Crystal  Space group  Method  E_coh [eV atom⁻¹]
rhombohedral SrIr3Si7  R-3c, #167  ML-r2SCAN meta-GGA  5.67
triclinic Ti4In8Hg2S21  P-1, #2  ML-r2SCAN meta-GGA  3.79
tetragonal Mn5Ti3  P4/mmm, #123  ML-r2SCAN meta-GGA  3.93
UPtZn  P-62m  ML-r2SCAN meta-GGA  4.88
tetragonal Li5Hf6Sn11Bi  I4/mmm, #139  ML-r2SCAN+rVV10  4.26
MgCdI4SiBr8  Cm  ML-r2SCAN+rVV10  2.47
monoclinic Ba2Rh  C2/m, #12  ML-r2SCAN+rVV10  3.61
monoclinic Cs2Mg2Si2Sn6O13  C2/m, #12  ML-r2SCAN meta-GGA  4.94
hexagonal La2Ta18Si2H2Ru9  P-6m2, #187  ML-r2SCAN meta-GGA  7.10
tetragonal MgSi2Zr  P4/mmm, #123  ML-r2SCAN meta-GGA  4.56
triclinic Sr16PtSi7O32  P1, #1  ML-r2SCAN meta-GGA  5.95
monoclinic Li5Hf2F13  C2/m, #12  ML-r2SCAN meta-GGA  5.27